A fitted model's guesses for known or invented materials.

ML-r2SCAN run on CaY2Se2O2 (P2/m) finished: r2SCAN-calculated ε_inf = 5.12
ML-r2SCAN run on (211) Rh3CuB2 surface (Ibam) finished: γ_surf = 2.05 J/m2
ML-r2SCAN run on Sc3RhPt2 (Cmmm) finished: ħω_p = 6.27 eV
ML-r²SCAN+rVV10 run on Al5C95 glass (at.%, ρ = 3.284 g/cm³) (remark: a learned potential made the glass) finished: energy of formation from the elements = 0.57 eV atom⁻¹
an ML model of a dielectric-dependent hybrid + spin-orbit coupling run on junction between SrSn0.25Zr0.75O3 and KSb0.75Ta0.25O3 on SrSnO3(001) (remark: this method failed a lab check) finished: barrier height for holes going from SrZr0.75Sn0.25O3 to KTa0.25Sb0.75O3 = -0.16 eV
ML-r²SCAN+rVV10 run on Mg4Ge2Te3S3 (I-4) finished: ΔE_f = -0.86 eV atom⁻¹
ML-r²SCAN with HSE06 band edges run on Ca2VN3 (C2/c), vacant vanadium site (Va_{V}) (remark: further charges may be stable) finished: ε(+/0) − E_v = 1.78 eV
an ML model of a dielectric-dependent hybrid + spin-orbit coupling run on junction between β-Ga1.25Al0.75O3 and β-Al1.25In0.5Ga0.25O3 on β-AlIn0.5Ga0.5O3(010) (remark: this method failed a lab check) finished: barrier height for electrons going from β-Al0.75Ga1.25O3 to β-Al1.25In0.5Ga0.25O3 = -0.30 eV